Surrogate-model predictions

ML-HSE06 gives one O atom in an interstitial position in the first coordination shell of B substituting for Si in α-quartz SiO2 (remark: shallow levels aren't counted) a location of ε(0/-1) above the valence band edge of 3.25 eV.
ML-HSE06 predicts that the F_O-Fe_i pair in monoclinic ZrO2 (remark: shallow levels aren't counted) has a transition level above valence band (+1/0) of 4.79 eV.
surrogate HSE06 predicts that boron at a hafnium site paired with a Ba_Hf substitution in monoclinic HfO2 (remark: shallow levels aren't counted) has a -1/-3 thermodynamic level (from VBM) of 2.29 eV.
ML-estimated HSE06 gives a complex of Al substituting for In and an extra Co atom between lattice sites at nearest-neighbour separation in bixbyite In2O3 (Ia-3) (remark: shallow levels aren't counted) a thermodynamic +2/+1 level above the valence band of 2.06 eV.
surrogate HSE06 gives B on Al's site next to Fe on Al's site in α-Al2O3 (remark: shallow levels aren't counted) a ε(+3/+2) above the valence band maximum of 0.15 eV.
ML-estimated HSE06 gives a complex of the C-on-Ga substitution and Co at an interstitial site at nearest-neighbour separation in wurtzite GaN (remark: shallow levels aren't counted) a location of ε(+3/+2) above the valence band edge of 1.01 eV.
ML-estimated HSE06 gives Hf replacing a Mg atom next to a Cu_i interstitial in rock-salt MgO (remark: shallow levels aren't counted) a +4/+3 level, VBM-referenced of 1.61 eV.
ML-HSE06 gives Be substituting for C adjacent to the O_C substitutional defect in 3C-SiC (remark: shallow levels aren't counted) a +1/0 ionization level above the VBM of 0.61 eV.
ML-predicted HSE06 gives P substituting for O in the first coordination shell of substitutional N on the O site in HfZrO4 (Pc) (an ordered alloy) (remark: shallow levels aren't counted) a ε(+2/0) referenced to the valence band edge of 2.95 eV.
ML-predicted HSE06 predicts that one Cu atom in place of a host Si atom as a nearest neighbour of one Bi atom in place of a host Si atom in diamond cubic Si (Fd-3m) (remark: shallow levels aren't counted) has a thermodynamic +1/0 level above the valence band of 0.1 eV.
ML-estimated HSE06 predicts that Re at a site normally held by In and the Ba_Ga substitutional defect side by side in InGaZnO4 (P2/m) (an ordered alloy) (remark: shallow levels aren't counted) has a thermodynamic charge transition level (+1/0) from the valence band of 2.43 eV.
estimated HSE06 predicts that Sn on Zn's site next to Ta on Zn's site in wurtzite ZnO (remark: shallow levels aren't counted) has a ε(+3/+2) above the valence band maximum of 1.72 eV.
ML-HSE06 gives C on N's site next to C on N's site in beta-Si3N4 (P63/m) (remark: shallow levels aren't counted) a +1/0 level, VBM-referenced of 1 eV.
ML-HSE06 predicts that the nearest-neighbour pair of a vacancy on the W sublattice and a single O interstitial in bulk 2H-WS2 (remark: shallow levels aren't counted) has a 0/-1 charge-state transition energy above the VBM of 0.47 eV.